Crystal, Symmetry, Functional, Total (electronic + ionic) dielectric constant
ZnHfTa₂O₈, "C2/c, monoclinic", ML-r2SCAN and HSE06, 22.5
BaLaAgTeSe2, Cmcm, ML-r2SCAN and r2SCAN+rVV10, 14.0
Cs2SnH4, P42/mnm, ML-r2SCAN and r2SCAN+rVV10, 8.5
Cd(OH)Br, "P6₃mc, hexagonal", ML-r2SCAN+D4, 8.2
LiCu3AlSbO6, R-3m, ML-r2SCAN, 9.0
ordered Mg₀.₅Zn₀.₅AlF₅, "Fddd, orthorhombic", ML-r2SCAN, 5.73
ScHfAlO₅, "P2₁, monoclinic", ML-r2SCAN, 14.2
PuHf7O16, Immm, ML-r2SCAN, 21.9